{"compound": "SnTa3S8", "space_group": "P63mc", "method": "ML-DFT-r2SCAN", "lightness in the CIE L*a*b* color space": 63.2}
{"compound": "In6Mn2Sc36SiZn3", "space_group": "P-6m2", "method": "ML-DFT-r2SCAN", "unscreened Drude plasma energy [eV]": 1.44}
{"compound": "As2TeS2", "space_group": "R-3m", "method": "ML-r2SCAN+rVV10", "effective mass of holes in the a–b plane [mₑ]": 0.60}
{"compound": "MnPaS4Sn", "space_group": "Imma", "method": "ML-DFT-r2SCAN", "E_coh per atom [eV per atom]": 4.71}
{"compound": "ZrNi3(10-10)/Co2MnSi(110)", "method": "ML-r2SCAN+rVV10", "minimum interfacial distance [Å]": 2.32}
{"compound": "Ag2Al8As3O28P3", "space_group": "P3_221", "method": "ML-DFT-HSE06", "predicted SOC-corrected band gap [eV]": 4.62}
{"compound": "Ag3Cs3F6O6W2", "space_group": "P2_1/m", "method": "ML-r2SCAN with spin–orbit coupling", "electronic band gap at the r2SCAN+SOC level [eV]": 2.65}
{"compound": "Br8Pu2V", "space_group": "C2/m", "method": "ML-r2SCAN+U+rVV10 shifted to the HSE06 gap", "photon energy hν at the 10 per micron onset of direct absorption [eV]": 2.94}
{"compound": "InP2Si", "space_group": "I-42d", "method": "ML-DFT-r2SCAN", "vibrational zero-point energy [meV per atom]": 48.5}
{"compound": "B6MoSc2", "space_group": "P6/mmm", "method": "ML-DFT-r2SCAN", "unscreened Drude plasma energy [eV]": 3.57}
{"compound": "Mo2PtTe6", "space_group": "P-31m", "method": "ML-r2SCAN+rVV10", "cohesive energy per atom with spin-orbit coupling (SOC) [eV per atom]": 3.67}
{"compound": "Cl8Os3", "space_group": "P-3m1", "method": "ML-r2SCAN+rVV10 shifted to the HSE06 gap", "predicted excess of the optical onset over the energy gap [eV]": 0.032}